non-crystalline Ta0.7Lu0.3O2.2 by ML-r²SCAN+rVV10 (remark: a learned potential made the glass) -> E-modulus 97 GPa
non-crystalline Zr0.5Y0.31Ta0.19O1.94 by ML-r²SCAN+rVV10 (remark: a learned potential made the glass) -> E-modulus 125 GPa